At the ML-r2SCAN level, Mg0.29Si0.28Ta0.28Al0.15O1.775 glass (remark: a learned potential made the glass) shows an energy of formation per atom of -2.97 eV atom⁻¹. At the ML-r2SCAN level, a (100)-oriented surface of CdAl2O4 in Fd-3m (from the bulk band edges) shows an ionization potential of 6.16 eV. According to an ML model of the study of a defect (r2SCAN, against HSE06's band edges), an interstitial iron atom in BSb in F-43m (remark: further charges may be stable) has a defect formation energy at mid-gap under the most favorable growth conditions of 3.74 eV. At the ML-HSE06 level, Sr2UO2N2 in P2_1/c shows an εs of 17.3.